Surrogate-model predictions

Calculations on NbB2(0001) [P6/mmm] with a CuS(0001) [P6_3/mmc] overlayer with estimated r2SCAN+rVV10 yield a work of separation W_sep of 4.1 J/m².

Calculations on KCl(110) [Fm-3m] with a Co(10-10) [P6_3/mmc] overlayer with estimated r2SCAN+rVV10 (remark: this method failed a lab check: work of separation) yield a work of separation W_sep of 0.6 J/m².

Calculations on P63/mmc Cd(0001) on Pm-3n V3Sb(111) with estimated r2SCAN+rVV10 yield a work of separation W_sep of 2.2 J/m².

With estimated r2SCAN+rVV10, we obtain for SnSb2Te4(0001) [R-3m] with a MgO(100) [Fm-3m] overlayer a work of separation W_sep of 0.3 J/m².

Calculations on HfSiO4(101) [I4_1/amd] with a Dy(0001) [P6_3/mmc] overlayer with estimated r2SCAN+rVV10 (remark: this method failed a lab check: work of separation) yield a work of separation W_sep of 2.1 J/m².

Calculations on Fd-3m ScNi2(111) on R-3 BiI3(0001) with estimated r2SCAN+rVV10 (remark: this method failed a lab check: work of separation) yield a work of separation W_sep of 1.4 J/m².

With estimated r2SCAN+rVV10, we obtain for CaGeN2(001) [I-42d] with a Pd7Se2(10-1) [P2_1/c] overlayer (remark: this method failed a lab check: work of separation) a work of separation W_sep of 2.2 J/m².

Calculations on Fm-3m MgO(100) on Fd-3m Ge(111) with estimated r2SCAN+rVV10 yield a work of separation W_sep of 0.4 J/m².

Calculations on AgAlO2(11-20) [P6_3/mmc] with an YCu5(10-10) [P6/mmm] overlayer with estimated r2SCAN+rVV10 (remark: this method failed a lab check: work of separation) yield a work of separation W_sep of 2.7 J/m².

With estimated r2SCAN+rVV10, we obtain for Ru(0001) on LaGaO3(120) (orthorhombic perovskite structure) (remark: this method failed a lab check: a work of adhesion's change between two substrates) a work of separation W_sep of 1.7 J/m².

With estimated r2SCAN+rVV10, we obtain for Cmc21 HfGeTe4(010) on Fm-3m SrCl2(110) a work of separation W_sep of 0.2 J/m².

Calculations on OsSb2(010) [Pnnm] with a Ru(10-10) [P6_3/mmc] overlayer with estimated r2SCAN+rVV10 (remark: this method failed a lab check: work of separation) yield a work of separation W_sep of 2.9 J/m².